Approximate values from a learned model for real and hypothetical materials (not first-principles results):

ML-r2SCAN+rVV10 with HSE06 band edges gives orthorhombic Ca2SnO4 (010) contacted by bcc Li (111) (remark: this method failed a lab check) an EF − Ev at the interface of 3.99 eV.

ML-r2SCAN+rVV10 with HSE06 band edges gives cubic Rb2O (100) contacted by trigonal Ta2C (10-10) (remark: this method failed a lab check) an EF − Ev at the interface of 0.93 eV.

ML-r2SCAN+rVV10 with HSE06 band edges gives cubic GeTe (100) contacted by tetragonal Zr2Ni (211) (remark: this method failed a lab check) an EF − Ev at the interface of -0.10 eV.

ML-r2SCAN+rVV10 with HSE06 band edges gives trigonal La2O3 (01-11) contacted by cubic AuZn (110) (remark: this method failed a lab check) an EF − Ev at the interface of 2.93 eV.

ML-r2SCAN+rVV10 with HSE06 band edges gives orthorhombic Rh2O3 (100) contacted by tetragonal Zr3Te (110) (remark: this method failed a lab check) an EF − Ev at the interface of 1.64 eV.

ML-r2SCAN+rVV10 with HSE06 band edges gives orthorhombic PbCl2 (100) contacted by hexagonal MgB2 (0001) (remark: this method failed a lab check) an EF − Ev at the interface of 2.82 eV.

ML-r2SCAN+rVV10 with HSE06 band edges gives Fm-3m Ca(110) on I-42d CuBSe2(101) (remark: this method failed a lab check) an EF − Ev at the interface of 1.23 eV.

ML-r2SCAN+rVV10 with HSE06 band edges predicts that trigonal La2O2S (0001) contacted by α-Ti3AlC2 (0001) (remark: this method failed a lab check) has an EF − Ev at the interface of 3.65 eV.

ML-r2SCAN+rVV10 with HSE06 band edges gives orthorhombic AlGaN2 (110) [wurtzite (10-10)] contacted by L21 Co2MnGe (100), coincidence cell 2 (remark: this method failed a lab check) an EF − Ev at the interface of 2.46 eV.

ML-r2SCAN+rVV10 with HSE06 band edges gives monoclinic Mg3P2O8 (011) contacted by TiSi2 (010) [Cmcm] (remark: this method failed a lab check) an EF − Ev at the interface of 5.20 eV.

ML-r2SCAN+rVV10 with HSE06 band edges predicts that cubic ZnS (110) contacted by cubic AuZn (110) (remark: this method failed a lab check) has an EF − Ev at the interface of 1.82 eV.

ML-r2SCAN+rVV10 with HSE06 band edges gives anti-bixbyite Mg3P2 (110) contacted by tetragonal Ti2N (111), coincidence cell 2 (remark: this method failed a lab check) an EF − Ev at the interface of 2.09 eV.

ML-r2SCAN+rVV10 with HSE06 band edges predicts that hexagonal Mg3BN3 (10-10) contacted by AlB2-type YSi2 (10-11) (remark: this method failed a lab check) has an EF − Ev at the interface of 1.87 eV.

ML-r2SCAN+rVV10 with HSE06 band edges predicts that trigonal SrZn2P2 (0001) contacted by C49 ZrSi2 (021) (remark: this method failed a lab check) has an EF − Ev at the interface of 0.70 eV.

ML-r2SCAN+rVV10 with HSE06 band edges predicts that rhombohedral MgB9N (0001) contacted by monoclinic TaSb2 (001) (remark: this method failed a lab check) has an EF − Ev at the interface of 1.35 eV.

ML-r2SCAN+rVV10 with HSE06 band edges predicts that Fm-3m ThSe(100) on P42/nmc ZrO2(001) (remark: this method failed a lab check) has an EF − Ev at the interface of 4.99 eV.